Learned estimates of DFT results for materials that may not exist.

According to ML-r2SCAN with spin–orbit coupling, Cd₃S₂Cl₂ (I2₁3, #199) has a magnitude of the conduction-band spin splitting of 0.0 meV. According to ML-r2SCAN with spin–orbit coupling, CaSnSe2 (Pmc21) has a magnitude of the conduction-band spin splitting of 82.6 meV. According to ML-r2SCAN with spin–orbit coupling, As₂O₂F₆ (P2₁/c, #14) has a magnitude of the conduction-band spin splitting of 0.0 meV. According to ML-r2SCAN with spin–orbit coupling, TaAlO₄ (C2/m, #12) has a magnitude of the conduction-band spin splitting of 0.0 meV. At the ML-r2SCAN with spin–orbit coupling level, BaSm₂Sc₂O₇ (P1, #1) shows a magnitude of the conduction-band spin splitting of 0.1 meV. According to ML-r2SCAN with spin–orbit coupling, CH3RbN2O (P21/m) has a magnitude of the conduction-band spin splitting of 0.0 meV. According to ML-r2SCAN with spin–orbit coupling, KNi(CN)2Br (Cmcm) has a magnitude of the conduction-band spin splitting of 0.0 meV. According to ML-r2SCAN with spin–orbit coupling, Sc₃B₂₀H₂₉C₄S₂O₁₀ (P-1, #2) has a magnitude of the conduction-band spin splitting of 0.0 meV.